# Properties predicted by machine learning (not calculations)

ML-r2SCAN+rVV10 with HSE06 band edges predicts that an orthorhombic Na3AgO2(110)/monoclinic Bi2O3(10-1) heterostructure has a valence band offset (Na3AgO2 relative to Bi2O3) of 1.0 eV.

ML-r2SCAN+rVV10 with HSE06 band edges gives a cubic K2O(111)/cubic BaF2(110) heterostructure a valence band offset (K2O relative to BaF2) of 4.9 eV.

ML-r2SCAN+rVV10 with HSE06 band edges predicts that P-3m1 CaMg2Sb2(0001) on I4/mmm Ca4Bi2O(001) has a valence band offset (CaMg2Sb2 relative to Ca4Bi2O) of -0.2 eV.

ML-r2SCAN+rVV10 with HSE06 band edges gives an orthorhombic SiS2(110)/rhombohedral RbErO2(0001) heterostructure (remark: 4f levels left out) a valence band offset (SiS2 relative to RbErO2) of -3.0 eV.